# Output of a DFT surrogate for real and hypothetical materials

- monoclinic C17H8F2O3 in C2/c: ML-r²SCAN+rVV10 CBM effective mass 6 mₑ
- Na3VO2(HIO6)·5H2O in P-1: ML-r²SCAN+rVV10 CBM effective mass 13 mₑ
- CsSbP2Se6 in P21: ML-r²SCAN+rVV10 CBM effective mass 1.7 mₑ
- tetragonal CsTcF6 in P4/mnc: ML-r2SCAN CBM effective mass 23 mₑ
- orthorhombic Ba3ThSe7 in Imm2: ML-r²SCAN+rVV10 CBM effective mass 0.5 mₑ
- rhombohedral NdFe3(GdO3)4 in R32: ML-r²SCAN+U CBM effective mass 17 mₑ
- tetragonal Rb7BaNa14V7S31 in I-42m: ML-r²SCAN+rVV10 CBM effective mass 8 mₑ
- orthorhombic KGe3As3 in Pnma: ML-r²SCAN+rVV10 CBM effective mass 0.4 mₑ
- TbScO3 in Pnma: ML-r2SCAN CBM effective mass 2.5 mₑ
- triclinic P4OsS8 in P-1: ML-r²SCAN+rVV10 CBM effective mass 1.5 mₑ
- C6H7ClFNO4 in P-1: ML-r²SCAN+rVV10 CBM effective mass 6 mₑ
- triclinic Y2MgCrO6 in P-1: ML-r²SCAN+U+rVV10 CBM effective mass 5 mₑ
- orthorhombic K6Te9Mo2Rh6O37 in Pnma: ML-r²SCAN+U CBM effective mass 4 mₑ
- triclinic AuHf7O16 in P1: ML-r2SCAN CBM effective mass 11 mₑ
- Sn3Ge2O10 in R-3m, carriers: electrons: ML-HSE06 with spin-orbit coupling where it matters, over all directions CBM effective mass 0.25 mₑ
- rhombohedral MgMnScO4 in R-3m: ML-r²SCAN+U CBM effective mass 2.0 mₑ